| Formula | Symmetry | Theory | Result |
|---|---|---|---|
| Ba2SrWO6 | R-3 | ML-HSE06 | estimated minimum direct band gap with spin-orbit coupling 4.43 eV |
| TlNa2AsO4 | I-42m | ML-r2SCAN shifted to the HSE06 gap | long-wavelength Δn 0.0205 |